Surrogate-model predictions

According to ML-predicted r²SCAN+rVV10, Cmcm VB(010) on F-43m CdSe(110) (remark: this method failed a lab check: work of separation) has a work of separation per unit area of 2.1 J/m^2.

At the ML-predicted r²SCAN+rVV10 level, a body-centered cubic Mo(111)/chalcopyrite MgGeP<sub>2</sub>(100) stack (remark: this method failed a lab check: work of separation) shows a work of separation per unit area of 3.6 J/m^2.

According to ML-predicted r²SCAN+rVV10, Ama2 Sr2SnS4(100) on P42/nmc ZrO2(001) has a work of separation per unit area of 0.6 J/m^2.

According to ML-predicted r²SCAN+rVV10, P6/mmm LaZn5(10-10) on Fm-3m ThN(100) has a work of separation per unit area of 1.9 J/m^2.

According to ML-predicted r²SCAN+rVV10, orthorhombic perovskite-structured LaGaO<sub>3</sub>(010) with a K(110) overlayer (remark: this method failed a lab check: a work of adhesion's change between two substrates) has an interface separation energy of 1.7 J/m^2.

At the ML-predicted r²SCAN+rVV10 level, a MgCu2-type HfMo<sub>2</sub>(110)/cubic TmAu(100) stack shows a work of separation per unit area of 3.7 J/m^2.

At the ML-predicted r²SCAN+rVV10 level, a cubic La(111)/hexagonal Dy(10-11) stack shows a work of separation per unit area of 1.9 J/m^2.

At the ML-predicted r²SCAN+rVV10 level, a trigonal InSiTe<sub>3</sub>(0001)/cubic PbF<sub>2</sub>(111) stack shows a work of separation per unit area of 0.3 J/m^2.

At the ML-predicted r²SCAN+rVV10 level, a trigonal ZrTe<sub>2</sub>(0001)/orthorhombic InI(010) stack (remark: this method failed a lab check: work of separation) shows a work of separation per unit area of 0.3 J/m^2.

According to ML-predicted r²SCAN+rVV10, a cubic ZnS(110)/orthorhombic Ca<sub>3</sub>SiO(100) stack has a work of separation per unit area of 1.4 J/m^2.